CsAg<sub>3</sub>Ca<sub>2</sub>Sn<sub>2</sub> [Pm] / ML-r2SCAN / estimated band gap: 0.00 eV
a-B<sub>2</sub>O<sub>3</sub> gate dielectric on Ga<sub>2</sub>AsSb / ML-r²SCAN with hybrid band edges (remark: a learned potential made the glass; this method failed a lab check) / electron barrier: 4.50 eV
amorphous 29Al<sub>2</sub>O<sub>3</sub>-37.4MgO-33.5ZrO<sub>2</sub> (mol%) / ML-r2SCAN (remark: a learned potential made the glass) / static dielectric constant: 12.9
CsDyTe<sub>2</sub> [R-3m] / ML-r2SCAN / mean lattice thermal conductivity with one isotope of each element at 300 K by the Boltzmann equation in r2SCAN: 2.04 W/(m K)
ML SnSe in contact with Sn(100) / ML-r²SCAN+rVV10 / unrelaxed work of separation: 0.55 J/m²
NbON [Fm-3m] / ML-r²SCAN and r²SCAN+rVV10 / electronic permittivity: 10.2
amorphous Te<sub>63</sub>Ge<sub>16</sub>Se<sub>21</sub> / ML-r2SCAN (remark: a learned potential made the glass) / static dielectric constant: 23.0
Ca<sub>2</sub>TaWO<sub>6</sub> [R3] / ML-PBEsol+U / electronic permittivity: 5.95
Y5Ge3 on ZnO(10-10) / ML-r2SCAN / interface energy: -3.76 J/m²
Y<sub>4</sub>GaSiIr<sub>4</sub> [P-3m1] / ML-r2SCAN / shear modulus: 43.4 GPa
Ag<sub>2</sub>InAlTe<sub>4</sub> [I-4], neutral vacancy on the Ag sublattice, Ag-rich growth conditions / ML-r²SCAN+rVV10 / formation energy: 0.47 eV
bilayer TiGaTe / ML-r²SCAN+rVV10 (remark: this method failed a lab check) / work of separation: 0.403 J/m²
V<sub>3</sub>Pt/N-terminated diamond(001) interface / ML-r2SCAN / interface energy: 2.35 J/m²
Ta<sub>3</sub>Nb<sub>2</sub>W<sub>3</sub> [Cmcm] / ML-r2SCAN / phonon-limited resistivity at 300 K: 11.0 μΩ cm
SiO<sub>2</sub>/HfO<sub>2</sub> (amorphous, oxide dipole layer with V/Ga = 75/25) / ML-r2SCAN (remark: a learned potential made the glass; this method failed a lab check; the HfO2 is largely crystalline) / threshold shift: -0.105 V
Li<sub>6</sub>Sn<sub>2</sub>O<sub>7</sub> [P-1], tin–lithium anti-site defect pair, charge: 0 / ML-r²SCAN+rVV10 / energy to exchange two nearby atoms: 2.16 eV